Estimates for ideal, clean interfaces

Compound, Method, Remark, Interfacial work of separation [J m⁻²]
anti-Ruddlesden-Popper Ca4P2O(101) deposited on rhombohedral RbLaSe2(0001), ML-predicted r²SCAN+rVV10, -, 0.7
trigonal titanium ditelluride (0001) deposited on orthorhombic potassium cuprate(III) (010), ML-predicted r²SCAN+rVV10, this method failed a lab check: work of separation, 0.2
B20 PdGa(100) deposited on orthorhombic Sr3GeO(010), ML-predicted r²SCAN+rVV10, this method failed a lab check: work of separation, 1.5
tetragonal pentamolybdenum trisilicide (110) deposited on fcc nickel(111), ML-predicted r²SCAN+rVV10, -, 4.2
tetragonal copper dialuminide (211) deposited on orthorhombic calcium orthostannate (010), ML-predicted r²SCAN+rVV10, this method failed a lab check: work of separation, 2.2
hexagonal zinc sulfide (0001)A deposited on hexagonal thallium indium disulfide (0001), ML-predicted r²SCAN+rVV10, -, 0.4
cubic ZrIr3(110) deposited on tetragonal Ba2ZnN2(101), ML-predicted r²SCAN+rVV10, this method failed a lab check: work of separation, 2.1
L12 ScRh3(111) deposited on cubic scandium trialuminide (100), ML-predicted r²SCAN+rVV10, -, 4.3